Machine-learning estimates for real and hypothetical materials.

Q: What does ML-r2SCAN give for La2Cu3 [I4/mmm]?
A: The imaginary part of the dielectric constant due to interband transitions at 1 eV is 45.4.